Surrogate-model predictions

orthorhombic Co₂Si(101) on top of rhombohedral KErTe₂(0001) / ML-r2SCAN+rVV10 (remark: this method failed a lab check: work of separation) / work of interfacial separation: 0.5 J m-2
Sr(111) on RuO2(110) (rutile structure) / ML-r2SCAN+rVV10 (remark: this method has passed no lab check, and failed one on pairs that react) / work of separation (WoS): 3.4 J m-2
cubic GaN(110) on top of tetragonal PrOI(001) / ML-r2SCAN+rVV10 / work of interfacial separation: 0.3 J m-2
B-ended Ta₂B(001) (CuAl2 type) covered by Pt(001) / ML-r2SCAN+rVV10 (remark: this method has passed no lab check, and failed one on pairs that react) / work of separation (WoS): 5.3 J m-2
I4/mcm Mo5Ge3(100) on Fm-3m Pt(111) / ML-r2SCAN+rVV10 / work of interfacial separation: 3.7 J m-2
Fm-3m Fe3Si(111) on Fm-3m K2PtCl6(111) / ML-r2SCAN+rVV10 (remark: this method failed a lab check: work of separation) / work of interfacial separation: 1.4 J m-2
hexagonal Ti(10-11) on top of trigonal Ni₂In₃(10-10) / ML-r2SCAN+rVV10 / work of interfacial separation: 3.9 J m-2
cubic PtAs₂(100) on top of tetragonal Ba₂ZrO₄(001) / ML-r2SCAN+rVV10 / work of interfacial separation: 0.8 J m-2